Estimates, from a fitted model

Columns: ML-estimated θ_D [kelvins]; ML-estimated thermal conductivity k [W/(m K)]; ML-estimated highest Γ-point phonon frequency [cm⁻¹]; ML-estimated linear thermal expansion coefficient [10⁻⁶/K]; ML-estimated formation energy [eV/atom]
KYbW2S8 [C2/c], 190 1.49 488 15 -1.02
Pd₅CoLu₃, 230 17.6 230 13 -0.78
Eu₀.₉Ba₀.₁O, 330 1.87 279 15 -3.13
BaPdB3, 400 20.1 898 8 -0.37
MnYbC, 310 6.5 596 12 -0.39
CoGe2, 400 33.5 274 14 -0.14
Y0.782La0.068V2Se4 [C2/m], 280 1.79 291 12 -1.27
TmPdZn [P-62m], 230 22.4 202 15 -0.75
Fe₂ZnSe₃, 230 3.46 271 11 -0.51
ZnMgBa, 180 14.1 210 21 -0.16
Co₂₉Ge₁₀Lu₃Si₄, 390 4.66 393 12 -0.41
MnRu2, 430 27.0 255 9 -0.03
Ni1.875Mg0.125FeGe [Fm-3m], 310 18.3 272 14 -0.28
SnLu, 230 23.9 151 13 -0.73
Sn₅ZrLa₃, 230 6.7 188 13 -0.81
Ca2Ge3Ru [P6/mmm], 310 8.7 291 14 -0.58